Formula & Space group & System & Method & Work function Φ [eV] \\
\hline
Sc$_{2}$Mn & P6/mmm, hexagonal & (11$\bar{2}$2) facet & ML-DFT-r2SCAN & 3.30 \\